Estimates, from a fitted model

compound | ML-estimated bulk modulus [GPa]
Fe0.92Br0.7O0.3 31.3
Sr2MnFe2H3F7 63
Ti0.8V0.2 (P6/mmm) 110
K6BaCu3IF13 35.4
Cu7PtGe4 129
Zr2GaB 127
HoSn9As13 55
V0.9024La0.2256Se2 70
Rb0.2K0.8Ge2FeO6 76
GaCO3 117
Yb0.992Gd0.008As0.994P0.006O4 131
CsKF2 28.5
Li7Ca2Ho3Si5 51
TeP2 27.2
H2Ce(PO4)2 42.5
Nd3Al2H9O9 80
Ti2MnN (P63/mmc) 175
Cs2Ca(CS3)2 16.9
EuEr2C2S7 52
Co1.2Cd0.8Si 139
Mg0.1Pd0.9 172
Yb4Mg3Ge3Ru4O23 158
Na3InCl6 18.9
Cs9Sb2Pt3Cl21 13.6